Machine-learning estimates, not calculations

formula	functional	work of separation [J m⁻²]
tetragonal HfO₂(001)/Gd₃GaO₆(110) junction	ML-estimated r2SCAN+rVV10	1.69